## Cs2SnBr2F4 (I4/mmm, No. 139)
ML-r2SCAN results
net spin moment: 0.00 μ_B/atom

## Ba2MgAl (Cmcm, No. 63)
ML-r2SCAN results
net spin moment: 0.02 μ_B/atom

## Ta5Pd4P4 (I4/m, No. 87)
ML-r2SCAN results
net spin moment: 0.00 μ_B/atom

## SrAgCuGeS4 (I-4, No. 82)
ML-r²SCAN+rVV10 results
net spin moment: 0.00 μ_B/atom